## (201)-oriented Zn5Ge5As6P4 surface [Pmmn, no. 59]
an ML model of the study of adsorption in HSE06+D4 (starting from r2SCAN+rVV10's structures) results
ΔE_ads of H (HSE06-D4): -0.60 eV

## (100)-oriented NbZr5P6 surface [C2/m, no. 12]
ML-RPBE results
*OH adsorption energy ΔE from RPBE: -0.76 eV

## ScRu8Si7 [Pm-3m], (221) surface
ML-r²SCAN results
ΔE_C* (r2SCAN): 2.34 eV

## (151)-oriented La3AuO surface [Cmcm, no. 63]
ML-RPBE results
hydrogen adsorption energy calculated with the RPBE functional: -0.72 eV

## (100)-oriented Ba2Cu2AmNbO8 surface [P4/mmm, no. 123]
an ML model of the study of adsorption in HSE06 (starting from r2SCAN's structures) results
DFT-HSE06 adsorption energy of atomic hydrogen: -1.14 eV

## (001)-oriented Ni11Cr20Pd4Ta4Zn3 surface [C2/m, no. 12]
ML-r²SCAN results
ΔE_O* (r2SCAN): 0.48 eV

## (001)-oriented Ti6CoNiPt6 surface [C2/m, no. 12]
ML-RPBE results
oxygen adsorption energy calculated with the RPBE functional: -0.80 eV

## Nb7Te6 [P-1], (201) surface
ML-RPBE results
*CH3 adsorption energy ΔE from RPBE: 0.65 eV

## (10-12)-oriented Dy5Si3C surface [P63/mcm, no. 193]
ML-RPBE results
oxygen adsorption energy calculated with the RPBE functional: -2.65 eV

## Th2Co3Al [P63/mmc], (10-12) surface
an ML model of the study of adsorption in HSE06+D4 (starting from r2SCAN's structures) results
ΔE_ads of H (HSE06-D4): -0.88 eV

## (0001)-oriented In13Mg3Si2 surface [P-6m2, no. 187]
ML-RPBE results
chlorine adsorption energy calculated with the RPBE functional: -0.80 eV

## (110)-oriented Zr5Te4 surface [I4/m, no. 87]
ML-r²SCAN results
ΔE_N* (r2SCAN): -1.58 eV